{"compound": "GaSb/GaAs0.125Sb0.875 on In0.875Al0.125As(001)", "method": "ML-HSE06 + SOC", "remark": "this method failed a lab check", "barrier height for holes going from GaSb to GaAs0.125Sb0.875 [eV]": 0.1}
{"compound": "MoRe", "space_group": "Fd-3m", "system": "(110) surface", "method": "ML-DFT (r2SCAN)", "E_vac − E_F [eV]": 4.8}
{"compound": "ZnCd(PO4)F(001) surface", "space_group": "#19", "system": "from the bulk band edges", "method": "ML-hybrid DFT (HSE06)", "IP [eV]": 8.7}
{"compound": "fcc gallium", "system": "isolated Ni impurity", "method": "ML-DFT (r2SCAN)", "heat of solution ΔH_sol from the pure element [eV]": -0.3}
{"compound": "arsenic telluride", "space_group": "#185", "method": "ML-r2SCAN and r2SCAN+rVV10", "high-frequency dielectric constant ε_∞": 28}
{"compound": "Mn2AlReO6(001) surface", "space_group": "#14", "system": "from the bulk band edges", "method": "ML-r2SCAN+U", "IP [eV]": 4.4}
{"compound": "Tl2S3", "space_group": "Cmc21", "method": "ML-r2SCAN+rVV10", "hole mass [m0]": 1.0}
{"compound": "yttrium(III) selenide(011) surface", "space_group": "#70", "method": "ML-r2SCAN+rVV10", "E_surf [J/m2]": 0.6}
{"compound": "amorphous Fe42Ta35W11P12 alloy", "method": "ML-DFT (r2SCAN)", "remark": "a learned potential made the glass", "volumetric mass density [g/cm3]": 13.0}
{"compound": "NbMoTcS6", "space_group": "P63/m", "method": "ML-r2SCAN+rVV10", "remark": "without LO-TO splitting", "highest optical phonon frequency at Γ [cm^-1]": 459}
{"compound": "β-Al1.25In0.5Ga0.25O3/β-Al0.25In0.25Ga1.5O3 interface on β-Al1.5Ga0.5O3(−201)", "method": "an ML model of a dielectric-dependent hybrid + SOC", "remark": "this method failed a lab check", "barrier height for holes going from β-Al1.25In0.5Ga0.25O3 to β-Al0.25In0.25Ga1.5O3 [eV]": 0.0}
{"compound": "Cs2Al4Tl2S11(111) surface", "space_group": "#8", "method": "ML-DFT (r2SCAN)", "E_surf [J/m2]": 0.2}
{"compound": "TlTi2W7S18", "space_group": "#187", "method": "ML-DFT (r2SCAN)", "G [GPa]": 20}
{"compound": "CuAlSn(010) surface", "space_group": "#63", "method": "ML-RPBE", "RPBE ΔE_ads(*O) [eV]": 0.3}
{"compound": "Ag3AmF8", "space_group": "#12", "method": "ML-r2SCAN+U+rVV10", "compression modulus [GPa]": 62}
{"compound": "SiO2/HfO2 (amorphous, oxide dipole layer with Ce/Pr = 75/25)", "method": "ML-DFT (r2SCAN)", "remark": "a learned potential made the glass; this method failed a lab check; the HfO2 is largely crystalline", "Vth change [V]": -0.50}